Properties predicted by machine learning (not calculations).

Calculations on tin on amorphous hafnium silicate with ML-r2SCAN meta-GGA (remark: a learned potential made the glass) yield a rigid work of separation of 0.26 J/m2.

Calculations on Ag2Zn2GeMnTe6 (P21) with an ML model of an optimally tuned hybrid with spin-orbit coupling yield a predicted bandgap energy of 1.20 eV.